Surrogate-model predictions

ferroelectric orthorhombic HfO2, complex of Ca replacing a Hf atom and Sr on the Hf site by surrogate HSE06 => binding energy (positive if they attract) (Ca_Hf(0) + Sr_Hf(0) → Ca_Hf–Sr_Hf(0)) 0.94 eV